# Output of a DFT surrogate for possibly hypothetical materials

We ran ML-DFT-r2SCAN on monoclinic Mg8PdAg2 (C2/m, No. 12) and found that its rms Fermi velocity is 10 ×10⁵ m/s.
We ran ML-DFT-r2SCAN on Ba2Li6N5 (I4/mmm) and found that its rms Fermi velocity is 2.3 ×10⁵ m/s.
When hexagonal YCu7Ag8Au8 (P-6m2, No. 187) is calculated with ML-DFT-r2SCAN, the rms Fermi velocity is 7.9 ×10⁵ m/s.
We ran ML-DFT-r2SCAN on orthorhombic Ca4Ti8Al7In (Imm2, No. 44) and found that its rms Fermi velocity is 1.8 ×10⁵ m/s.